Surrogate-model predictions

At the estimated r2SCAN+rVV10 level, Ti2C (110) on CuAlTe2 (110) (remark: this method failed a lab check: work of separation) shows a work per unit area to separate the interface into two free surfaces of 3.09 J m-2.
At the estimated r2SCAN+rVV10 level, SrTl (100) on Y3Ge5 (001) shows a work per unit area to separate the interface into two free surfaces of 1.55 J m-2.
At the estimated r2SCAN+rVV10 level, NiB (111) on FePt (001) shows a work per unit area to separate the interface into two free surfaces of 4.75 J m-2.
According to estimated r2SCAN+rVV10, NiAl(110) on TiSi(001) (FeB structure) (remark: this method has passed no lab check, and failed one on pairs that react) has a reversible work per unit area to separate the interface into two free surfaces of 2.83 J m-2.
According to estimated r2SCAN+rVV10, MgF2 (100) on YPO4 (100) has a work per unit area to separate the interface into two free surfaces of 0.76 J m-2.
At the estimated r2SCAN+rVV10 level, CaPtO3 (110) on rhombohedral LaAlO3 (10-14) shows a work per unit area to separate the interface into two free surfaces of 3.75 J m-2.
According to estimated r2SCAN+rVV10, Cr3C2 (001) on IrP3 (100) (remark: this method failed a lab check: work of separation) has a work per unit area to separate the interface into two free surfaces of 3.89 J m-2.
At the estimated r2SCAN+rVV10 level, Ti3AlC (100) on ScS (100) shows a work per unit area to separate the interface into two free surfaces of 1.88 J m-2.
At the estimated r2SCAN+rVV10 level, YRh2 (110) on Sr3SnO (110) shows a work per unit area to separate the interface into two free surfaces of 1.97 J m-2.
At the estimated r2SCAN+rVV10 level, Nb5Se4 (100) on BaPbO3 (001) (remark: this method failed a lab check: work of separation) shows a work per unit area to separate the interface into two free surfaces of 2.14 J m-2.
At the estimated r2SCAN+rVV10 level, cubic TaN (100) on Rb2SnCl6 (100) (remark: this method failed a lab check: work of separation) shows a work per unit area to separate the interface into two free surfaces of 0.41 J m-2.
At the estimated r2SCAN+rVV10 level, P63mc MoN(11-20) on P63/mmc Ti3Al(0001) shows a work per unit area to separate the interface into two free surfaces of 5.44 J m-2.
According to estimated r2SCAN+rVV10, I41/amd Mo2N(001) on Fm-3m Co2MnSn(110) has a work per unit area to separate the interface into two free surfaces of 3.49 J m-2.
At the estimated r2SCAN+rVV10 level, Al (111) on AgAlTe2 (103) (remark: this method failed a lab check: work of separation) shows a work per unit area to separate the interface into two free surfaces of 0.78 J m-2.
At the estimated r2SCAN+rVV10 level, LaTe (100) on Hf3Te2 (001) shows a work per unit area to separate the interface into two free surfaces of 0.63 J m-2.
At the estimated r2SCAN+rVV10 level, Fd-3m LuRh2(111) on Pnnm In4Te3(010) (remark: this method failed a lab check: work of separation) shows a work per unit area to separate the interface into two free surfaces of 1.31 J m-2.